Surrogate-model predictions

Within ML-estimated HSE06, As on Si's site next to Ti on C's site in 4H-SiC is found to have a binding energy of the +3 complex of -0.16 eV.